Machine-learning estimates, not calculations

{"formula": "indium monophosphide", "case": "La–Li defect pair (La_In–Li_i)", "xc": "ML-HSE06", "E_bind (EF at the VBM, isolated defects minus complex) [eV]": 0.08}
{"formula": "gallium mononitride", "case": "Cd–N defect pair (Cd_Ga–N_i)", "xc": "estimated HSE06", "E_bind ((Cd_Ga-N_i) (q = 0) from Cd_Ga (q = -1) + N_i (q = +1), isolated defects minus complex) [eV]": 0.84}
{"formula": "monoclinic zirconium(IV) oxide", "sg": "P2_1/c", "case": "Cl substitutional on O next to interstitial vanadium", "xc": "estimated HSE06", "remark": "shallow levels aren't counted", "E(3+/2+) - E_VBM [eV]": 2.94}
{"formula": "diamond (carbon)", "case": "Ru–O defect pair (Ru_C–O_i)", "xc": "estimated HSE06", "E_bind (EF at midgap, isolated defects minus complex) [eV]": 2.91}
{"formula": "zinc monoxide", "case": "As–vacancy defect pair (As_O–V_Zn)", "xc": "ML-predicted HSE06", "E_bind (EF at the CBM, isolated defects minus complex) [eV]": 0.62}
{"formula": "monoclinic HfO2", "sg": "P21/c", "case": "C on Hf's site next to Ca on Hf's site", "xc": "ML-predicted HSE06", "remark": "shallow levels aren't counted", "E(4-/6-) - E_VBM [eV]": 5.5}
{"formula": "θ-aluminum(III) oxide", "case": "W–O defect pair (W_Al–O_i)", "xc": "ML-HSE06", "E_bind ((W_Al-O_i) (q = -2) from W_Al (q = 0) + O_i (q = -2), isolated defects minus complex) [eV]": 0.89}
{"formula": "gallium monoarsenide", "case": "Sr–Y defect pair (Sr_Ga–Y_Ga)", "xc": "ML-estimated HSE06", "remark": "shallow levels aren't counted", "E(0/-) - E_VBM [eV]": 0.16}
{"formula": "MoS2", "sg": "P63/mmc", "case": "vanadium migration by the interstitial mechanism, bulk 2H, charge +1", "xc": "ML-HSE06", "migration barrier [eV]": 1.16}
{"formula": "β-gallium sesquioxide", "case": "S–N defect pair (S_O–N_i)", "xc": "ML-HSE06", "E_bind ((S_O-N_i) (q = +3) from S_O (q = +2) + N_i (q = +1), isolated defects minus complex) [eV]": 0.53}
{"formula": "elemental silicon", "case": "Se–Cu defect pair (Se_Si–Cu_i)", "xc": "ML-HSE06", "remark": "shallow levels aren't counted", "E_CBM - E(+/0) [eV]": 0.25}
{"formula": "aluminium nitride", "case": "Sc–Y defect pair (Sc_Al–Y_Al)", "xc": "ML-estimated HSE06", "E_bind (neutral defects, isolated defects minus complex) [eV]": -0.06}